Estimated by a model fitted to DFT

Q: What does ML-predicted r2SCAN+rVV10 give for a rhombohedral LaCuO3(01-12)/tetragonal K2MgH4(001) stack (remark: this method failed a lab check: work of separation)?
A: The work of separation is 2 J/m^2.

Task: estimate the ML-predicted r2SCAN+rVV10 result for a rhombohedral BiAlO3(11-20)/cubic KMgF3(110) stack.
Answer: work of separation 1.8 J/m^2